{"formula": "YSc5CoAs2Ru5Pt", "sg": "P4/mmm, tetragonal", "xc": "ML-r2SCAN meta-GGA", "interband ε2 (0.5 eV)": 47}